According to ML-r2SCAN+rVV10 with HSE06 band edges, a film of NbGa3(112) on trigonal Si3N4(10-10) (remark: this method failed a lab check) has a Schottky barrier to the conduction band of 4.08 eV. According to ML-r2SCAN+rVV10 with HSE06 band edges, a film of Mo3Ga(110) on ZnSiN2(100) (remark: this method failed a lab check) has a Schottky barrier to the conduction band of 2.33 eV. At the ML-r2SCAN+rVV10 with HSE06 band edges level, a film of LaB6(111) on MoO3(100) (remark: this method failed a lab check) shows a Schottky barrier to the conduction band of 0.25 eV. According to ML-r2SCAN+rVV10 with HSE06 band edges, P63/mmc V2AlC(0001) on R-3m Ge4As2Te7(0001) (remark: this method failed a lab check) has a Schottky barrier to the conduction band of -0.04 eV. At the ML-r2SCAN+rVV10 with HSE06 band edges level, a film of SmRh(110) on SrS(100), lattice match 2 (remark: this method failed a lab check; 4f levels left out) shows a Schottky barrier to the conduction band of 0.42 eV. At the ML-r2SCAN+rVV10 with HSE06 band edges level, Fd-3m SrPd2(100) on P42/mnm SnO2(100), fit 4 (remark: this method failed a lab check) shows a Schottky barrier to the conduction band of -0.46 eV. At the ML-r2SCAN+rVV10 with HSE06 band edges level, a film of TaN(10-10) [P-6m2] on SbI3(01-12) (remark: this method failed a lab check) shows a Schottky barrier to the conduction band of 1.39 eV. According to ML-r2SCAN+rVV10 with HSE06 band edges, Pm-3m ScAl3(111) on P4/nbm BaAl2Te4(100) (remark: this method failed a lab check) has a Schottky barrier to the conduction band of 0.33 eV. At the ML-r2SCAN+rVV10 with HSE06 band edges level, a film of ThTe(100) on AlInP2(112) [zincblende (110)] (remark: this method failed a lab check) shows a Schottky barrier to the conduction band of 0.84 eV. According to ML-r2SCAN+rVV10 with HSE06 band edges, a film of NbPd3(112) on InAs(110) (remark: this method failed a lab check) has a Schottky barrier to the conduction band of -0.46 eV. According to ML-r2SCAN+rVV10 with HSE06 band edges, Im-3m Nb(100) on Pnma YF3(010) (remark: this method failed a lab check) has a Schottky barrier to the conduction band of 2.71 eV. At the ML-r2SCAN+rVV10 with HSE06 band edges level, a film of Pd13Te3(100) on Zn2SnO4(001) [spinel (100)] (remark: this method failed a lab check) shows a Schottky barrier to the conduction band of 0.56 eV. At the ML-r2SCAN+rVV10 with HSE06 band edges level, P63/mmc Co(0001) on P4/nmm NaMgAs(001) (remark: this method failed a lab check) shows a Schottky barrier to the conduction band of 0.49 eV. According to ML-r2SCAN+rVV10 with HSE06 band edges, a film of VRh3(110) on Nb2Se9(001) (remark: this method failed a lab check) has a Schottky barrier to the conduction band of 0.72 eV. At the ML-r2SCAN+rVV10 with HSE06 band edges level, a film of Tc(10-10) on monoclinic Al2O3(100) (remark: this method failed a lab check) shows a Schottky barrier to the conduction band of 2.21 eV. At the ML-r2SCAN+rVV10 with HSE06 band edges level, a film of PrMg2(110) on MgS(100) (remark: this method failed a lab check; 4f levels left out) shows a Schottky barrier to the conduction band of 0.82 eV. At the ML-r2SCAN+rVV10 with HSE06 band edges level, a film of NbP(101) on Cu2ZnSiS4(110) (remark: this method failed a lab check) shows a Schottky barrier to the conduction band of 1.53 eV. At the ML-r2SCAN+rVV10 with HSE06 band edges level, a film of TiN(100) on tetragonal HfO2(101), lattice match 4 (remark: this method failed a lab check) shows a Schottky barrier to the conduction band of 1.63 eV. According to ML-r2SCAN+rVV10 with HSE06 band edges, a film of Mg(0001) on Ba2ZrS4(001) (remark: this method failed a lab check) has a Schottky barrier to the conduction band of -0.76 eV. At the ML-r2SCAN+rVV10 with HSE06 band edges level, a film of Ni3Si(111) on tetragonal BaTiO3(110) (remark: this method failed a lab check) shows a Schottky barrier to the conduction band of 0.04 eV. According to ML-r2SCAN+rVV10 with HSE06 band edges, a film of Pt2B(0001) on Sc2Te3(001) (remark: this method failed a lab check) has a Schottky barrier to the conduction band of 0.21 eV. According to ML-r2SCAN+rVV10 with HSE06 band edges, a film of TiSb2(110) on BP(100) (remark: this method failed a lab check) has a Schottky barrier to the conduction band of 1.13 eV. At the ML-r2SCAN+rVV10 with HSE06 band edges level, a film of WB2(0001) on InS(010), lattice match 4 (remark: this method failed a lab check) shows a Schottky barrier to the conduction band of 0.82 eV. At the ML-r2SCAN+rVV10 with HSE06 band edges level, a film of Nb2C(011) on BP(100), lattice match 2 (remark: this method failed a lab check) shows a Schottky barrier to the conduction band of 1.02 eV.